Estimates from a network trained on simulations for real and hypothetical materials (not simulated directly):

| Formula | Symmetry | Case | Method | Formation energy [eV] |
|---|---|---|---|---|
| Sc5SbTe4 | I4/m | V_Te (q = 0), under tellurium-rich conditions | ML-r2SCAN+rVV10 | 3.63 |
| Sc2RuAl3 | P63/mmc | V_Ru (q = 0), under ruthenium-rich conditions | ML-r2SCAN | 3.04 |
| Mn2NiGa | F-43m | V_Ga (q = 0), under gallium-rich conditions | ML-r2SCAN | 1.70 |
| Li2CdSiS4 | Pc | V_S (q = 0), under sulfur-rich conditions | ML-r2SCAN | 3.01 |
| Sr2FeAlO6 | P2/m | V_O (q = 0), under oxygen-rich conditions | ML-r2SCAN | 0.76 |
| KNbSO6 | P312 | neutral O vacancy, O-rich | ML-r2SCAN | 2.01 |
| Ba2MoTeO8 | P2 | neutral O vacancy, O-rich | ML-r2SCAN | 1.67 |
| Fe3Co2Be | P4/mmm | V_Co (q = 0), under cobalt-rich conditions | ML-r2SCAN | 2.10 |
| NiAlGe | I4mm | neutral Ni vacancy, Ni-rich | ML-r2SCAN | 1.21 |
| TlBiTe2 (thallium bismuth telluride) | R-3m | V_Te (q = 0), under tellurium-rich conditions | ML-r2SCANh | 2.00 |
| CoP2 (cobalt diphosphide) | P21/c | V_Co (q = 0), under cobalt-rich conditions | ML-r2SCAN | 4.38 |
| Y2Bi2O7 | P21 | V_O (q = 0), under oxygen-rich conditions | ML-r2SCAN+U | 1.03 |
| ScAsSe | Pnma | neutral As vacancy, As-rich | ML-r2SCAN | 0.78 |
| ZrTa2N | P4/nmm | neutral N vacancy, N-rich | ML-r2SCAN | 3.81 |
| MgNiO2 | Pnnm | V_O (q = 0), under oxygen-rich conditions | ML-r2SCAN+U | 5.73 |
| SrLaMnAsO6 | Pc | V_O (q = 0), under oxygen-rich conditions | ML-r2SCAN+U | 3.89 |
| Sc4RuIr | P4/mmm | neutral Sc vacancy, Sc-rich | ML-r2SCAN | 2.29 |
| MoCoP | Pnma | neutral P vacancy, P-rich | ML-r2SCAN+rVV10 | 3.68 |
| Ca4CdS5 | R3m | neutral Cd vacancy, Cd-rich | ML-r2SCAN | 3.88 |
| Ti4Mn24ZnSN5 | P-6m2 | V_N (q = 0), under nitrogen-rich conditions | ML-r2SCAN | 2.01 |
| Sr2ZrSnO6 | Fm-3m | V_Zr (q = 0), under zirconium-rich conditions | ML-r2SCAN | 16.25 |
| Sb2Pt2O2TeS | P4mm | V_Pt (q = 0), under platinum-rich conditions | ML-r2SCAN | 0.54 |
| Ba2VGe2O8 | P4bm | v_O (q = 0), under oxygen-rich conditions | ML-r2SCAN+U | 3.26 |
| Na2PtC2 | P-3m1 | V_Na (q = 0), under sodium-rich conditions | ML-r2SCAN | 1.62 |